{"compound": "film of Pm-3m BaMoO3(100) on P6_3/mmc K3Sb(0001), lattice match 3", "method": "ML-r2SCAN+rVV10 with HSE06 band edges", "remark": "this method failed a lab check", "n-type SBH [eV]": 0.13}